crystal  functional  remark  Schottky barrier to the conduction band [eV]
tetragonal CoPt(100)/t-HfO₂(001) Schottky contact  ML-r2SCAN+rVV10 with HSE06 band edges  this method failed a lab check  1.81
α-V₃S(100)/cubic SrTiO₃(100) Schottky contact  ML-r2SCAN+rVV10 with HSE06 band edges  this method failed a lab check  0.28
tetragonal W₂B(101)/cubic BaZrO₃(100) Schottky contact  ML-r2SCAN+rVV10 with HSE06 band edges  this method failed a lab check  1.34
B2 TbZn(110)/orthorhombic inverse perovskite Sr₃SiO(010) Schottky contact  ML-r2SCAN+rVV10 with HSE06 band edges  this method failed a lab check; 4f levels left out  0.64
face-centered cubic Au(111)/rhombohedral MgTiO₃(0001) Schottky contact  ML-r2SCAN+rVV10 with HSE06 band edges  this method failed a lab check  2.82
cubic YZn(110)/orthorhombic perovskite YScO₃(110) Schottky contact  ML-r2SCAN+rVV10 with HSE06 band edges  this method failed a lab check  1.99
P63/mmc La(0001) on Pmn21 Cu2MgSiS4(110)  ML-r2SCAN+rVV10 with HSE06 band edges  this method failed a lab check  1.08
face-centered cubic Au(111)/cubic BaF₂(110) Schottky contact  ML-r2SCAN+rVV10 with HSE06 band edges  this method failed a lab check  4.74
hexagonal Mg(0001)/hexagonal CdSe(101̄0) Schottky contact  ML-r2SCAN+rVV10 with HSE06 band edges  this method failed a lab check  -0.13
monoclinic MoO₂(010)/β-Li₃Sb(110) Schottky contact, coincidence cell 2  ML-r2SCAN+rVV10 with HSE06 band edges  this method failed a lab check  0.91
TiSi₂(111) (Fddd)/cubic MgAl₂O₄(110) Schottky contact  ML-r2SCAN+rVV10 with HSE06 band edges  this method failed a lab check  3.06
tetragonal Fe₂B(101)/cubic GeTe(100) Schottky contact  ML-r2SCAN+rVV10 with HSE06 band edges  this method failed a lab check  0.34